Estimates for ideal, clean interfaces

Formula	Theory	Remark	Result
V(110) on a LaAlO3(10−10) substrate	estimated r2SCAN+rVV10	this method failed a lab check: a work of adhesion's change between two substrates	interface separation energy 2 J/m²
YNiSb(100) covered by MgF2(110)	estimated r2SCAN+rVV10	-	work of separation per unit area 0.8 J/m²
tetragonal HfO2(101) covered by Rb2HgO2(101)	estimated r2SCAN+rVV10	-	work of separation per unit area 0.3 J/m²
NdGa2(10-11) covered by LiZn(111)	estimated r2SCAN+rVV10	-	work of separation per unit area 1.6 J/m²
Pb(111) on a MoN(0001) substrate	estimated r2SCAN+rVV10	this method has passed no lab check, and failed one on pairs that react	interface separation energy 1.4 J/m²
P-3m1 Sb2Te(0001) on R-3m RbTmO2(10-14)	estimated r2SCAN+rVV10	this method failed a lab check: work of separation	work of separation per unit area 0.3 J/m²
R-3m Bi(01-12) on Cc Ga2Se3(010)	estimated r2SCAN+rVV10	this method failed a lab check: work of separation	work of separation per unit area 0.5 J/m²
SrF2(110) covered by RuGe(110)	estimated r2SCAN+rVV10	-	work of separation per unit area 0.4 J/m²
Pnma Pt2Ge3(001) on Pnma IrGe(001)	estimated r2SCAN+rVV10	-	work of separation per unit area 3.2 J/m²
CuGaO2(01-12) covered by CoO(100)	estimated r2SCAN+rVV10	-	work of separation per unit area 1.8 J/m²
NaBr(110) covered by KPrS2(10-14)	estimated r2SCAN+rVV10	-	work of separation per unit area 0.4 J/m²
P63/mmc Ti3SiC2(0001) on I4/mmm Gd2BiO2(001)	estimated r2SCAN+rVV10	-	work of separation per unit area 3.5 J/m²
Ni3Si(100) covered by HfN(100)	estimated r2SCAN+rVV10	-	work of separation per unit area 3.8 J/m²
I-4 Ni3P(101) on I4/mmm MoSi2(101)	estimated r2SCAN+rVV10	-	work of separation per unit area 4.1 J/m²
PbF2(111) covered by hexagonal MoS2(0001)	estimated r2SCAN+rVV10	-	work of separation per unit area 0.3 J/m²
Fm-3m Ag(100) on Pm-3n Nb3Ge(100)	estimated r2SCAN+rVV10	-	work of separation per unit area 2.5 J/m²
MgSb2O6(001) covered by ZnGeAs2(110)	estimated r2SCAN+rVV10	-	work of separation per unit area 1.3 J/m²
Pm-3m AuZn(100) on Fm-3m LaN(100)	estimated r2SCAN+rVV10	this method failed a lab check: work of separation	work of separation per unit area 1.7 J/m²
NdOCl(001) covered by Ag2F(10-10)	estimated r2SCAN+rVV10	this method failed a lab check: work of separation	work of separation per unit area 0.8 J/m²
BeSe(100) covered by MoB(001)	estimated r2SCAN+rVV10	this method failed a lab check: work of separation	work of separation per unit area 1.3 J/m²
NbRh3(100) covered by Zr2Ni(110)	estimated r2SCAN+rVV10	-	work of separation per unit area 5.1 J/m²
MnIr(112) covered by Nb(110)	estimated r2SCAN+rVV10	-	work of separation per unit area 4.6 J/m²
P-3m1 TiSe2(0001) on Pm-3m CuAu3(111)	estimated r2SCAN+rVV10	-	work of separation per unit area 0.9 J/m²
Li3PO4(110) covered by Ti(0001)	estimated r2SCAN+rVV10	this method failed a lab check: work of separation	work of separation per unit area 1.1 J/m²
Ba3P14(010) covered by AlGaN2(010) [wurtzite (10-10)]	estimated r2SCAN+rVV10	-	work of separation per unit area 1 J/m²
BaS(100) covered by NiSi2(110)	estimated r2SCAN+rVV10	this method failed a lab check: work of separation	work of separation per unit area 0.6 J/m²
InTe(100) covered by fcc Co(111)	estimated r2SCAN+rVV10	-	work of separation per unit area 1.8 J/m²
Im-3m Cs(100) on Fd-3m PrMg2(100)	estimated r2SCAN+rVV10	-	work of separation per unit area 0.6 J/m²
ZrAl3(001) covered by Y2C3(100)	estimated r2SCAN+rVV10	-	work of separation per unit area 2.3 J/m²
FeAl3Si2(100) covered by InTe(100)	estimated r2SCAN+rVV10	-	work of separation per unit area 0.8 J/m²
Pmn21 Cu2CdSiS4(010) on P-3m1 HfSe2(0001)	estimated r2SCAN+rVV10	-	work of separation per unit area 0.3 J/m²
Ir3Si(110) covered by LaRh2(100)	estimated r2SCAN+rVV10	-	work of separation per unit area 4.9 J/m²